Task: estimate the ML-DFT-r2SCAN result for Ti2Nb6Mo (space group P-1, triclinic).
Answer: unscreened plasma frequency 4.62 eV

Q: What does ML-DFT-r2SCAN give for Mo and Ge on each other's sites in Ge9Mo4O3 (space group P63/mmc) (charge: 0)?
A: The swap energy ΔE_swap for two nearby atoms is 3.90 eV.